Surrogate-model predictions

Q: What does estimated r2SCAN+rVV10 give for cubic NbO (100)/monoclinic Ga2O3 (100) (remark: this method failed a lab check: work of separation)?
A: The separation work is 2.8 J/m².

Task: estimate the estimated r2SCAN+rVV10 result for hexagonal Ti2InN (0001)/cubic NbC (100).
Answer: separation work 4 J/m²

Task: estimate the estimated r2SCAN+rVV10 result for orthorhombic NiSi (001)/tetragonal MoO2 (001).
Answer: separation work 2.5 J/m²

Task: estimate the estimated r2SCAN+rVV10 result for tetragonal SnO2 (110)/cubic Mg2Sn (110).
Answer: separation work 2.1 J/m²

Q: What does estimated r2SCAN+rVV10 give for cubic VH2 (111)/rhombohedral Bi (0001)?
A: The separation work is 0.6 J/m².

Task: estimate the estimated r2SCAN+rVV10 result for cubic LaMg (110)/orthorhombic ZnAs (010) (remark: this method failed a lab check: work of separation).
Answer: separation work 2 J/m²

Q: What does estimated r2SCAN+rVV10 give for Fm-3m LiF(100) on Pnma Sb2Se3(100)?
A: The separation work is 0.2 J/m².

Task: estimate the estimated r2SCAN+rVV10 result for P4/nmm TmOI(001) on Fm-3m HoN(100).
Answer: separation work 0.4 J/m²

Q: What does estimated r2SCAN+rVV10 give for hexagonal MnAs (10-10)/cubic BaF2 (111) (remark: this method failed a lab check: work of separation)?
A: The separation work is 0.5 J/m².

Task: estimate the estimated r2SCAN+rVV10 result for cubic CoGa (110)/hexagonal LaBr3 (11-20) (remark: this method failed a lab check: work of separation).
Answer: separation work 0.3 J/m²

Task: estimate the estimated r2SCAN+rVV10 result for cubic PrMg (111)/monoclinic HfSe3 (001) (remark: this method failed a lab check: work of separation).
Answer: separation work 2.3 J/m²

Task: estimate the estimated r2SCAN+rVV10 result for tetragonal TbVO4 (100)/tetragonal Bi2MgO6 (110).
Answer: separation work 1.2 J/m²